These calculated values have been blurred a little, so none is exact

Task: estimate the approximate HSE06 hybrid DFT result for the C_O–Sr_Hf pair in o-HfO₂ in Pca2₁.
Answer: binding energy (positive if they attract) (C_O(0) + Sr_Hf(-2) → C_O–Sr_Hf(-2)) 0.19 eV

Q: What does approximate HSE06 hybrid DFT give for Ta hopping between interstitial positions in ordered ferroelectric Hf₀.₅Zr₀.₅O₂ (charge state +5) (remark: The r2SCAN search in the smaller supercell gave a path whose top lies 0.3 eV above this path's highest saddle in that same cell; r2SCAN's barrier changed by -0.65 eV from the smaller supercell to the larger, so it may not be converged in the cell's size)?
A: The migration barrier (along [1 0 -1]) is 2.81 eV.

Q: What does approximate HSE06 hybrid DFT give for the As_N–Zn_Ga pair in wurtzite GaN (remark: As_N–Zn_Ga can rearrange into a lower defect)?
A: The transition level above valence band (0/-1) is 1.85 eV.

Task: estimate the approximate HSE06 hybrid DFT result for Li migration by the interstitial mechanism in Ge in Fd-3m (diamond-cubic, charge +1).
Answer: migration barrier (in all three dimensions) 0.46 eV

Task: estimate the approximate HSE06 hybrid DFT result for the As_Si–Te_Si pair in diamond cubic Si in Fd3̄m.
Answer: binding energy (positive if they attract) (between neutral defects) 0.44 eV

Task: estimate the approximate HSE06 hybrid DFT result for the Mg_Al–V_N pair in w-AlN.
Answer: binding energy (positive if they attract) (Mg_Al(-1) + v_N(0) → Mg_Al–v_N(-1)) 0.72 eV

Task: estimate the approximate HSE06 hybrid DFT result for the C_B–Hᵢ pair in zincblende BN.
Answer: binding energy (positive if they attract) (between neutral defects) 4.45 eV

Task: estimate the approximate HSE06 hybrid DFT result for the V_C–V_C pair in 4H-SiC in P6₃mc.
Answer: transition level above valence band (+1/0) 1.8 eV

Task: estimate the approximate HSE06 hybrid DFT result for the V_S–Hᵢ pair in molybdenite (MoS₂) in P6₃/mmc.
Answer: binding energy (positive if they attract) (v_S(-1) + H_i(0) → v_S–H_i(-1)) 2.49 eV

Q: What does approximate HSE06 hybrid DFT give for the Al_Ga–Gaᵢ pair in beta-Ga₂O₃ in C2/m?
A: The binding energy (positive if they attract) (Al_Ga(0) + Ga_i(+1) → Al_Ga–Ga_i(+1)) is 0.34 eV.

Task: estimate the approximate HSE06 hybrid DFT result for the V_Hf–Hᵢ pair in HfSiO₄ in I4₁/amd.
Answer: transition level above valence band (-1/-3) 2.04 eV

Q: What does approximate HSE06 hybrid DFT give for the F_O–Hf_Al pair in α-Al₂O₃?
A: The binding energy (positive if they attract) (between neutral defects) is 1.9 eV.